ML estimates for known or invented materials (not first-principles results):

Q: What does ML-DFT-r2SCAN give for tetragonal TiAuZn₆ in #123?
A: The hydrostatic bulk modulus is 114 GPa.

Task: estimate the ML-r²SCAN+rVV10 and r²SCAN result for monoclinic Na₃Bi₂PuS₆ in #12.
Answer: mean longitudinal polar phonon 30 meV

Q: What does ML-r²SCAN+rVV10 give for a fcc Al(100)/tetragonal Cu₂ZnGeSe₄(001) junction?
A: The interface dipole is -0.2 eV.

Task: estimate the ML-r²SCAN+rVV10 result for amorphous Zr–Bi–Ta–Hf–O (22.6 at.% Zr, 8.2 at.% Bi, 2.4 at.% Ta, 1 at.% Hf and 65.7 at.% O) (remark: a learned potential made the glass).
Answer: mean coordination of the cations 6.2